# Values estimated by a neural network

ML-r2SCAN + spin-orbit coupling run on ClSbOS (space group P21) finished: magnitude of the valence-band spin splitting = 9.64 meV
ML-r2SCAN + spin-orbit coupling run on RaMgF4 (space group Cmc21) finished: magnitude of the valence-band spin splitting = 5.50 meV
ML-r2SCAN + spin-orbit coupling run on Ba2HfGeO6 (space group C2/m) finished: magnitude of the valence-band spin splitting = 0.00 meV
ML-r2SCAN + spin-orbit coupling run on CsCa(N3)3 (space group C2/c) finished: magnitude of the valence-band spin splitting = 0.00 meV
ML-r2SCAN + spin-orbit coupling run on Nb2Pd3Se8 (space group P-3c1) finished: magnitude of the valence-band spin splitting = 0.00 meV
ML-r2SCAN + spin-orbit coupling run on ordered Cs1.5Na0.5ThTe3 (space group P-1) finished: magnitude of the valence-band spin splitting = 0.00 meV
ML-r2SCAN + spin-orbit coupling run on Rb2Cr2O7 (space group C2/c) finished: magnitude of the valence-band spin splitting = 0.00 meV
ML-r2SCAN + spin-orbit coupling run on TlCO2 (space group P3121) finished: magnitude of the valence-band spin splitting = 3.60 meV